Estimates, from a fitted model

Columns: ML-estimated bandgap [eV]; ML-estimated Debye temperature [K]; ML-estimated formation enthalpy [eV/atom]; ML-estimated mean atomic volume [Å³ per atom]
DyInTe$_{3}$: 0.94 158 -0.98 33.8
Ba$_{2}$BiInTe$_{5}$: 1.18 160 -1.07 36.3
Al$_{3}$Se$_{4}$Cl: 3.29 223 -1.23 25.8
SrCu$_{3}$Sn$_{2}$SiO$_{8}$: 2.00 368 -1.91 13.18
I4/m Ba2Eu0.8Tb0.2NbO6: 3.56 376 -3.37 15.22
KHf2CuSe5: 1.05 196 -1.34 24.6
CuSn$_{3}$O$_{5}$: 1.75 320 -1.51 14.50
ZnCu0.45Cd2.55Se2Cl4: 2.55 180 -1.07 25.6
KAuS$_{4}$O$_{14}$: 2.56 242 -1.30 14.39
NaGa$_{0.8}$In$_{0.2}$Te$_{2}$: 1.41 164 -0.71 29.4
Al0.13La0.87N: 1.78 352 -1.56 17.38
RbMnVO4: 2.02 331 -2.36 16.20
ScAuN$_{2}$: 1.31 345 -0.79 12.70
La$_{4}$Se$_{6.65}$O$_{0.35}$S: 1.31 249 -2.05 25.4
Tl$_{2}$Si(AsS$_{3}$)$_{2}$: 2.10 176 -0.42 25.1
Sr$_{6}$Ni$_{5}$O$_{14.85}$Rh$_{0.15}$: 0.87 387 -2.07 12.54
Sr$_{3}$Ga$_{2}$Ge$_{4}$O$_{14}$: 4.64 441 -2.47 13.08
H$_{3}$B$_{6}$ClO$_{10}$: 7.26 529 -2.22 10.19
KIn(BrO$_{3}$)$_{4}$: 4.78 222 -0.43 16.27
AgSe: 0.82 152 -0.10 22.7
Rb$_{4}$Ge$_{3}$La$_{6}$O$_{17}$ (#9): 4.97 342 -2.93 16.62
Si4RhP4: 1.85 567 -0.49 16.83
BaCu$_{2}$GeS$_{3.92}$O$_{0.08}$: 2.53 303 -0.99 21.6
CeBr$_{0.4}$Cl$_{0.6}$O$_{4}$: 3.56 264 -1.82 16.32